Values estimated by a neural network for known or invented materials (not first-principles results):

RbGeClF₂ (P2₁/m) / ML-DFT-HSE06 / estimated smallest direct gap including spin–orbit coupling (SOC): 4.8 eV